Estimates for ideal, clean interfaces

| formula | functional | remark | interfacial work of separation [J/m²] |
|---|---|---|---|
| δ-NbN(100)/cubic NiAl(110) junction | ML-predicted r²SCAN+rVV10 | - | 2.02 |
| Ir(001) on PtSi(210) (MnP structure) | ML-predicted r²SCAN+rVV10 | this method has passed no lab check, and failed one on pairs that react | 3.85 |
| hexagonal LaZn5(0001)/Heusler Co2MnSn(111) junction | ML-predicted r²SCAN+rVV10 | - | 3.54 |
| I4/mmm NbPd3(001) on Pm-3m TmMg(110) | ML-predicted r²SCAN+rVV10 | - | 3.79 |
| Fm-3m ZrB12(111) on P63/mmc Zr3Al3C5(0001) | ML-predicted r²SCAN+rVV10 | - | 3.24 |
| cubic Mo3Si(100)/rhombohedral IrF3(10-14) junction | ML-predicted r²SCAN+rVV10 | this method failed a lab check: work of separation | 4.19 |
| tetragonal Ir3Si(101)/trigonal TiSe2(0001) junction | ML-predicted r²SCAN+rVV10 | - | 1.35 |
| orthorhombic IrSi(101)/α-MoGe2(001) junction | ML-predicted r²SCAN+rVV10 | - | 3.17 |
| rhombohedral Ni3C(01-12)/monoclinic Nb2Se(100) junction | ML-predicted r²SCAN+rVV10 | - | 2.89 |
| CsCl-type NdHg(100)/cubic HoTl(100) junction | ML-predicted r²SCAN+rVV10 | - | 3.05 |
| R-3m AgScO2(0001) on Fd-3m Si(100) | ML-predicted r²SCAN+rVV10 | - | 2.03 |
| hexagonal Mg(0001)/hexagonal La10Si8O3(10-10) junction | ML-predicted r²SCAN+rVV10 | - | 1.33 |
| perovskite GdScO3(110)/Ruddlesden-Popper Ca3Ti2O7(110) junction | ML-predicted r²SCAN+rVV10 | - | 2.42 |
| Fm-3m HfC(100) on P63/mmc Be(0001) | ML-predicted r²SCAN+rVV10 | - | 2.05 |
| rhombohedral KErS2(0001)/monoclinic PbTi3O7(001) junction | ML-predicted r²SCAN+rVV10 | - | 0.83 |
| hexagonal AlN(10-10)/monoclinic Lu2WO6(100) junction | ML-predicted r²SCAN+rVV10 | - | 1.78 |